Predictions of a model fitted to DFT (not simulated directly):

ML-r²SCAN+rVV10 and r²SCAN run on orthorhombic In2SnS (Pnn2) finished: largest shear thickness coupling k2 = 2.9 %
ML-DFT (r2SCAN) run on tetragonal Zr2PtPdBi2 (I-42d) finished: largest shear thickness coupling k2 = 0.4 %
ML-DFT (r2SCAN) run on monoclinic Ag3TaTeO2S (Cm) finished: largest shear thickness coupling k2 = 4.0 %
ML-DFT (r2SCAN) run on triclinic BaGa2SiS6 (P1) finished: largest shear thickness coupling k2 = 5.0 %
ML-DFT (r2SCAN) run on Ca3Si2O7 (I-43m) finished: largest shear thickness coupling k2 = 3.6 %
ML-DFT (r2SCAN) run on triclinic SrGa2GeS6 (P1) finished: largest shear thickness coupling k2 = 10.5 %
ML-DFT (r2SCAN) run on tetragonal ZnAl2SiAs4 (I-42m) finished: largest shear thickness coupling k2 = 0.1 %
ML-DFT (r2SCAN) run on hexagonal BaSnGe3O9 (P-6c2) finished: largest shear thickness coupling k2 = 0.1 %
ML-DFT (r2SCAN) run on orthorhombic NH4LiBeF4 (Pna21) finished: largest shear thickness coupling k2 = 6.5 %
ML-r²SCAN+rVV10 and r²SCAN run on orthorhombic Sr3P4 (Fdd2) finished: largest shear thickness coupling k2 = 0.4 %
ML-DFT (r2SCAN) run on Ba4Al4Si2S7O7 (Imm2) finished: largest shear thickness coupling k2 = 2.5 %
ML-r²SCAN+U and HSE06 run on triclinic CdLaMnSnN6 (P1) finished: largest shear thickness coupling k2 = 8.3 %
ML-DFT (r2SCAN) run on Cu4B4TeSe7 (P1) finished: largest shear thickness coupling k2 = 0.4 %
ML-r²SCAN and HSE06 run on alpha-Cu(NO3)2 finished: largest shear thickness coupling k2 = 2.4 %
ML-DFT (r2SCAN) run on cubic MoCoBi (F-43m) finished: largest shear thickness coupling k2 = 17.2 %
ML-DFT (r2SCAN) run on tetragonal Sb2O(SeO4)2 (P41212) finished: largest shear thickness coupling k2 = 0.6 %
ML-r²SCAN+U and HSE06 run on triclinic Nb4VO12 (P1) finished: largest shear thickness coupling k2 = 19.1 %
ML-r²SCAN+rVV10 and r²SCAN run on monoclinic BiAsOBr4 (C2) finished: largest shear thickness coupling k2 = 5.9 %
ML-DFT (r2SCAN) run on orthorhombic ScVCo2Sb2 (Pmn21) finished: largest shear thickness coupling k2 = 6.5 %
ML-DFT (r2SCAN) run on trigonal MgCd4O5 (P3m1) finished: largest shear thickness coupling k2 = 23.4 %
ML-DFT (r2SCAN) run on tetragonal NbOIBr2 (P-42m) finished: largest shear thickness coupling k2 = 0.7 %
ML-DFT (r2SCAN) run on orthorhombic NH4AgNiF4 (Pna21) finished: largest shear thickness coupling k2 = 2.6 %
ML-DFT (r2SCAN) run on hexagonal La3(TeO6)(AlO3) (P63) finished: largest shear thickness coupling k2 = 0.7 %
ML-DFT (r2SCAN) run on KZn2(BO3)Br2 (R32) finished: largest shear thickness coupling k2 = 1.4 %